| Compound | Space group | Case | Method | Remark | Result |
|---|---|---|---|---|---|
| melt-quenched amorphous Ge17As22Se46S15 (at.%) | - | - | ML-r2SCAN+D3 | a learned potential made the glass | energy of formation per atom -0.1 eV per atom |
| SnZr4N3 | P63/mmc | - | ML-r²SCAN | - | predicted VBM–CBM gap 0.0 eV |
| Tl3NaTe2 | P21/c | - | ML-HSE | - | predicted VBM–CBM gap 1.1 eV |
| CaMgP2O7 | Cm | (001) surface | an ML model of the study of adsorption in HSE06+D4 (starting from r2SCAN's structures) | - | energy of adsorption of CO from the D4-corrected HSE06 hybrid functional -0.4 eV |
| monoclinic MoO2(10-1)/tetragonal SnO(001) | - | - | ML-r2SCAN+rVV10 with HSE06 band edges | this method failed a lab check | barrier height Φ_Bn 0.0 eV |
| melt-quenched amorphous (SiO2)0.733(B2O3)0.089(ZnO)0.156(Y2O3)0.022 | - | - | ML-r2SCAN with HSE06's shift | a learned potential made the glass; this method failed a lab check | predicted band gap energy by the Tauc method 5.9 eV |
| Ga2SrI2Br6 | C2/m | - | ML-r2SCAN+U+rVV10 | - | electron effective mass 0.5 m₀ |
| NbSi2 on GaP(110) | - | - | ML-r2SCAN with HSE06 band edges | this method failed a lab check | barrier height Φ_Bn 1.2 eV |
| hexagonal ZnO(11-20)/hexagonal MoTe2(0001) interface | - | - | ML-r2SCAN+rVV10 with HSE06 band edges | - | VBM of ZnO relative to MoTe2 -1.4 eV |
| bilayer SnTe2 | - | - | ML-r2SCAN+rVV10 | this method failed a lab check | W_sep 0.32 J/m^2 |
| Y6BeTe3S2 | C2/m | - | ML-r2SCAN+rVV10 | - | plasma frequency 2.9 eV |
| Sr9HfZr7CoO26 | I41/a | - | ML-r²SCAN | - | electron effective mass 1.3 m₀ |
| Na12Si3HgTe12Se | P-421c | - | ML-r²SCAN | - | bulk modulus B 20 GPa |
| MnS35N36 (11-1) | Cm | - | ML-r²SCAN | - | surface energy 0.1 J/m^2 |
| Co5PdPt6 (010) | Cmmm | - | ML-RPBE | - | ΔE_N (RPBE) 0.6 eV |
| Zn0.0625Mg0.9375S/Si0.5Ge0.5 on Si0.875Ge0.125(001) | - | - | ML-HSE06 + spin-orbit coupling | this method failed a lab check | VBM of Zn0.0625Mg0.9375S relative to Si0.5Ge0.5 -2.3 eV |
| AgFe2S3 | P21/c | - | ML-r²SCAN | - | direction-averaged phonon thermal conductivity of the isotopically pure crystal at 300 K from the Boltzmann transport equation with r2SCAN 0.9 W/(m K) |
| melt-quenched amorphous (Nb2O5)0.508(TiO2)0.413(Ga2O3)0.079 | - | - | ML-r2SCAN+rVV10 | a learned potential made the glass | volumetric mass density 4.3 g/cm3 |
| La2Ni2InAl | Cm | - | ML-r²SCAN | - | plasma frequency 2.7 eV |
| Ta3Nb3V4Si6 (010) | Cm | - | an ML model of the study of adsorption in HSE06 (starting from r2SCAN's structures) | - | HSE06 adsorption energy of H2O -1.2 eV |
| Hf3PtGa2 | P-3m1 | - | ML-r2SCAN+rVV10 | - | bulk modulus B 146 GPa |
| orthorhombic PtF4(010)/cubic GaAs(110) interface, fit 3 | - | - | ML-r2SCAN+rVV10 with HSE06 band edges | - | VBM of PtF4 relative to GaAs -1.9 eV |
| Fm-3m Au(110) on P63/mmc Ti2AlC(0001) | - | - | ML-r2SCAN+rVV10 | this method failed a lab check | ideal work of separation 4.5 J/m^2 |
| Ga8Co7Mo8Pd | P21/c | (210) surface | ML-r²SCAN | - | ΔE_ads(HCOO) at the r²SCAN level -2.4 eV |